RbKCl2 (Pccn) by ML-HSE06 -> predicted energy gap 6.44 eV
Si(111) [Fd-3m] covered by AuSn(10-10) [P63/mmc] by ML-r²SCAN+rVV10 with HSE06 band edges (remark: this method failed a lab check) -> n-type SBH 0.71 eV